# ML estimates for materials that may not exist

BaSe₃ in P-42₁m, no. 113, Br_Se center by ML-r²SCAN+rVV10 with HSE06 band edges (remark: further charges may be stable) -> ε(+/0) − Ev 0.78 eV
BeCd₁₁Ge₂Te₁₂ in P4₂/mnm, no. 136, for T = 300 K by ML-r²SCAN+rVV10 -> κL (isotopically pure) 1.05 W/mK
MgNiO₂ in I4₁/amd, no. 141 by ML-r²SCAN+U (remark: without LO-TO splitting) -> highest optical phonon frequency at Γ 523 1/cm
BaCa2Bi2 in P-3m1 by ML-r²SCAN+rVV10, quasi-harmonic to first order -> average linear CTE at room temperature (r2SCAN) 13.0 ppm/K
Nb(110) on CeO2(111) (fluorite structure) by ML-r²SCAN+rVV10 with HSE06 band edges -> Schottky barrier to the conduction band 0.67 eV
interface between AuCu₃ and O-terminated diamond(001) by ML-r2SCAN meta-GGA -> interfacial energy -0.91 J m-2
Ag₂As₄O₁₁ in R-3c, no. 167 by ML-r2SCAN meta-GGA -> electron effective mass 0.31 mₑ
Y₄UTl₄CrS₁₂ in Cmce, no. 64 by ML-HSE06 hybrid DFT -> ion-clamped dielectric constant 6.48
Pmc2₁ AlGaN₂(100) [wurtzite (11-20)]/I-42m Cu₂HgNiSe₄(103) heterostructure by ML-r²SCAN+rVV10 with HSE06 band edges -> VBO (film − the substrate) -1.19 eV
CaGaAsS in R3m, no. 160 by ML-r2SCAN meta-GGA -> high-frequency dielectric constant ε∞ (r2SCAN) 7.51
melt-quenched amorphous Si₂₄.₈Mg₉.₈Sr₃O₆₂.₄ by ML-r2SCAN meta-GGA (remark: a learned potential made the glass) -> energy of formation per atom -2.96 eV per atom
β-In₀.₂₅Ga₁.₇₅O₃/β-In₀.₅Ga₁.₅O₃ (substrate: β-Ga₂O₃(001)) by an ML model of a dielectric-dependent hybrid + SOC (remark: this method failed a lab check) -> CBO (second layer − the first layer) -0.18 eV
CsNaSn in P-3m1, no. 164 by ML-r2SCAN meta-GGA -> bulk modulus B0 9.9 GPa
a-ZnHfTi (atomic ratio Zn:Hf:Ti = 43:36:21) by ML-r2SCAN meta-GGA (remark: a learned potential made the glass; the modulus is about 15% above a fully relaxed glass's) -> E-modulus 97 GPa
HoNiB₄ in I4/mmm, no. 139 by ML-r2SCAN meta-GGA -> bulk modulus B0 204 GPa
PuCu₂BAsO₇ in P2₁/c, no. 14 by ML-r²SCAN+rVV10 -> shear modulus 39.6 GPa